Estimated by a model fitted to DFT

Formula & Theory & Remark & Work of separation per unit area [J m-2] \\
\hline
P6_222 NbGe2(0001) with a Pm-3m PdCu3(100) overlayer & estimated r²SCAN+rVV10 & - & 3.31 \\
R3m MoS2(0001) with a R-3m Ba3P2O8(0001) overlayer & estimated r²SCAN+rVV10 & - & 0.3 \\
Pnnm Zr2Se(010) with a P-3m1 PtTe2(0001) overlayer & estimated r²SCAN+rVV10 & - & 1.75 \\
P42/mnm RuO2(101) on Im-3m Mo(110) & estimated r²SCAN+rVV10 & - & 4.48 \\
P2_1/c Pb2O3(10-1) with a Pnma CaSnO3(010) overlayer & estimated r²SCAN+rVV10 & - & 1.32 \\
R-3m CuRhO2(01-12) with a P4/nmm Ta2Se(001) overlayer & estimated r²SCAN+rVV10 & this method failed a lab check: work of separation & 0.79 \\
Pnma Co2Si(001) with a P6_3/mmc Mg(10-11) overlayer & estimated r²SCAN+rVV10 & - & 2.62 \\
Fd-3m MgIn2S4(100) with a P6_3/mmc Ti2AlN(0001) overlayer & estimated r²SCAN+rVV10 & this method failed a lab check: work of separation & 2.86 \\
P42/mnm NiF2(100) on C2/m AlNbO4(20-1) & estimated r²SCAN+rVV10 & - & 0.68 \\
Pmc2_1 ScAlN2(010) [wurtzite (10-10)] with a P6_3/mmc V2GaC(0001) overlayer & estimated r²SCAN+rVV10 & this method failed a lab check: work of separation & 2.64 \\
Fm-3m Co(110) with a Pm-3m RuAl(100) overlayer & estimated r²SCAN+rVV10 & - & 4.29 \\
R-3m RbYS2(10-11) with a P4/mmm MnPd(110) overlayer & estimated r²SCAN+rVV10 & this method failed a lab check: work of separation & 0.77 \\
R-3m Bi(01-12) on Pmn21 Cu3PSe4(010) & estimated r²SCAN+rVV10 & this method failed a lab check: work of separation & 0.35 \\
Pm-3m SmRh(110) with a P6_3/mmc NbSe2(0001) overlayer & estimated r²SCAN+rVV10 & - & 1.87 \\
I4/mmm TiH2(101) with a Fd-3m LuRh2(110) overlayer & estimated r²SCAN+rVV10 & - & 3.07 \\
P-3m1 Ag2BaS2(0001) with a Pnma TiSi(001) overlayer & estimated r²SCAN+rVV10 & this method failed a lab check: work of separation & 1.59 \\
Pm-3m CuAu3(100) with a Pm-3m Ti3AlN(110) overlayer & estimated r²SCAN+rVV10 & - & 3.99 \\
I4/mmm In(110) on Cmcm CaAg(010) & estimated r²SCAN+rVV10 & - & 1.46 \\
F-43m AlSb(100) on Pm-3m Na3OCl(100) & estimated r²SCAN+rVV10 & - & 1.71 \\
Pnma SrZrO3(001) with a Cmcm YGe(010) overlayer & estimated r²SCAN+rVV10 & this method failed a lab check: work of separation & 1.37 \\
P6_3/mmc PtSb(10-10) with an Immm Nb3B4(001) overlayer & estimated r²SCAN+rVV10 & - & 3.02 \\
R-3m RbHoS2(11-20) with a Cmcm ZrTe5(010) overlayer & estimated r²SCAN+rVV10 & this method failed a lab check: work of separation & 0.3 \\
Pnnm RuAs2(001) with a P6_3/mmc Tm(10-11) overlayer & estimated r²SCAN+rVV10 & this method failed a lab check: work of separation & 3.82 \\
P6/mmm HfB2(10-11) with a Fm-3m ThSe(100) overlayer & estimated r²SCAN+rVV10 & - & 2.17 \\